Estimated by a model fitted to DFT

| Formula | Theory | Remark | Work of separation [J/m²] |
|---|---|---|---|
| I4/mcm Pt3Ge(211) on P4/mmm TaRu(101) | surrogate r2SCAN+rVV10 | - | 4.6 |
| tetragonal WSi<sub>2</sub> (101)/hexagonal YCu<sub>5</sub> (10-10) | surrogate r2SCAN+rVV10 | - | 3.2 |
| rhombohedral KErS<sub>2</sub> (10-14)/cubic TlBr (110) | surrogate r2SCAN+rVV10 | - | 0.5 |
| P63/mmc Ti(0001) on P6/mmm YGa2(10-11) | surrogate r2SCAN+rVV10 | - | 3.1 |
| TaN (11-20) [P-6m2]/hexagonal ZnO (11-20) | surrogate r2SCAN+rVV10 | this method failed a lab check: work of separation | 2.7 |
| tetragonal Hf<sub>3</sub>Te<sub>2</sub> (001)/tetragonal Pd<sub>4</sub>S (001) | surrogate r2SCAN+rVV10 | - | 1.7 |
| hexagonal TiSe (10-10)/hexagonal CdSe (10-10) | surrogate r2SCAN+rVV10 | this method failed a lab check: work of separation | 0.6 |
| SiO<sub>2</sub> (100) [I-42d]/tetragonal Sr<sub>4</sub>As<sub>2</sub>O (001) | surrogate r2SCAN+rVV10 | - | 2 |
| hexagonal Ru<sub>2</sub>B<sub>3</sub> (10-12)/full-Heusler Co<sub>2</sub>FeSi (100) | surrogate r2SCAN+rVV10 | - | 4.5 |
| orthorhombic Bi<sub>2</sub>TeO<sub>6</sub> (110)/trigonal CaMg<sub>2</sub>N<sub>2</sub> (10-11) | surrogate r2SCAN+rVV10 | - | 1.4 |
| orthorhombic ScSi (111)/body-centered tetragonal Pa (101) | surrogate r2SCAN+rVV10 | - | 2.8 |
| tetragonal Sn (100)/rhombohedral BaNiF<sub>6</sub> (11-20) | surrogate r2SCAN+rVV10 | this method failed a lab check: work of separation | 1.3 |